Machine-learning estimates, not calculations

h-BN (P6₃/mmc, no. 194), lithium interstitial next to the oxygen interstitial; surrogate HSE06 (remark: shallow levels aren't counted); (+/−) defect level above the top of the valence band: 2.11 eV